# ML estimates for known or invented materials (not simulated directly)

Calculations on V3Pd on AlP(110) with ML-r²SCAN yield an areal energy density of the interface of 0.7 J m⁻².
With ML-r2SCAN+rVV10, we obtain for barium sulfide (100) (Fm-3m) deposited on BaMoO3(111) (Pm-3m) (remark: this method failed a lab check) an interface separation energy of 1.4 J m⁻².